crystal	space group	method	predicted band gap [eV]
nickel cobalt chromium oxide NiCoCrO4	P4_1	ML-HSE06	3.1
magnesium palladium fluoride Mg2PdF6	P4_2/mnm	ML-HSE06	4.2
Ba3GdMoIr2O12	R3m	ML-HSE06	0.5
zincospiroffite (Zn2Te3O8)	-	ML-HSE06	4.9
lead hafnium chloride PbHfCl6	R-3	ML-HSE06	4.6
Cs2TiI2Br4	I4/mmm	ML-HSE06	2.1
Rb6Cu2Si11Ru2	Pmmn	ML-G0W0 with spin-orbit coupling	1.2
Ag2Cu5Al	P-6m2	ML-HSE06	0.0
RbUTiO5	C2/c	ML-HSE06	3.7
YBO2Se	Cmc2_1	ML-HSE06	3.3
Na6BAsP2	P2_1	ML-HSE06	1.9
tantalum vanadium selenide Ta2VSe4	Cmmm	ML-HSE06	0.0
tribasic copper chloride	C2/c	ML-HSE06	3.7
In31GaTe32S16	Cm	ML-HSEsol	1.7
Mn2NiCl6	C2/m	ML-G0W0 with spin-orbit coupling	4.5
CrSn4Pd9Se12O7	P3m1	ML-HSE06	0.0
SrCaMo2O6	P1	ML-HSE06	1.2
iron titanium vanadium oxide FeTi2VO8	P2/c	ML-HSE06	2.9
K2Ta2O3Cl6	Pnma	ML-HSE06	4.5
Hf6Ag2Te3RuN6O15	P213	ML-HSE06	2.9
lapieite (CuNiSbS3)	-	ML-HSE06 with spin-orbit coupling	1.3
calcium zinc tin nitride CaZnSnN2	R-3m	ML-HSE06	1.7
Sr3As2O	P4/mbm	ML-HSE06	1.1
lithium magnesium aluminum fluoride LiMg2AlF8	P-42_1m	ML-HSE06	9.8
PbSb2(PO4)2(P2O7)2	I-4	ML-HSE06	3.3
cesium tellurite	P-3m1	ML-HSE06	4.8
Sr2SiSe4	P21/m	ML-HSE06	3.1
Be3SiPS2Cl3	C222	ML-HSE06	4.0
silver hafnium fluoride Ag3HfF7	Cm	ML-GW (G0W0 from HSE06)	5.2
sodium copper gold bromide NaCuAuBr6	P4_2/m	ML-HSE06	1.6
RbSeH·H2O	Cmc21	ML-HSE06	4.2
aluminum lithium bismuth oxide AlLiBi2O5	C2/m	ML-HSE06	3.1